Compound, Symmetry, System, Functional, Remark, Result
C4H8ErNO8, #4, -, ML-HSE06, 4f levels left out, estimated band-gap energy 6.29 eV
Ca2La2Y6Al2O17, P1, "(1-11) surface, from the bulk band edges", ML-HSE06, -, E_vac − E_VBM 6.46 eV
amorphous Ta44La29Si27 oxide, -, -, ML-r²SCAN, a learned potential made the glass, energy of formation -3.20 eV per atom
P4/nmm WO3(001) on R-3 MnTiO3(01-12), -, -, ML-r2SCAN+rVV10 with HSE06 band edges, -, VBO (WO3 − MnTiO3) -1.40 eV
tetragonal Sm2O2Te(103)/trigonal SiO2(01-11) heterojunction, -, -, ML-r2SCAN+rVV10 with HSE06 band edges, 4f levels left out, VBO (Sm2O2Te − SiO2) 4.17 eV
AlBaPt (210), #198, -, ML-r²SCAN, -, work function Φ 2.93 eV
fcc metallic rhodium, -, dilute Sc dopant, ML-r²SCAN, -, solution energy referenced to the solute's elemental chemical potential -2.36 eV
MgZn5P4, Pmmn, (011) surface, an ML model of the study of adsorption in HSE06+D4 (starting from r2SCAN's structures), -, ΔE_ads(CO) at the HSE06-D4 level -0.45 eV
IrRu2Sb3Ti3, #25, -, ML-r2SCAN+rVV10, -, bulk modulus B0 169 GPa
Gd3O6Sc, #160, -, ML-r²SCAN, -, G 54 GPa
Li2O, Pnma, "Ni on Li's site, in the growth that favours it most", ML-r2SCAN with HSE06 band edges, further charges may be stable, defect formation energy E^f for a mid-gap Fermi level 1.78 eV
body-centered cubic tungsten, -, dilute Mn dopant, ML-r²SCAN, -, solution energy referenced to the solute's elemental chemical potential 0.63 eV
"junction between In0.1875Al0.8125As0.1875Sb0.8125 and InAlAs (In fraction 0.5625), strained to InP (110)", -, -, ML-HSE06+SOC, this method failed a lab check, CBO (In0.5625Al0.4375As − In0.1875Al0.8125As0.1875Sb0.8125) -0.32 eV
"junction between CdSe and Zn0.3125Cd0.25Mg0.4375Se, strained to CdSe0.6875Te0.3125 (001)", -, -, ML-HSE06+SOC, this method failed a lab check, CBO (Zn0.3125Cd0.25Mg0.4375Se − CdSe) 0.64 eV
amorphous Si0.85Zr0.08Ti0.07O2, -, -, ML-r2SCAN+rVV10, a learned potential made the glass, modulus of elasticity in tension 64 GPa
Rb3KNa2As2, P3m1, -, ML-r2SCAN+rVV10, -, estimated band-gap energy 0.46 eV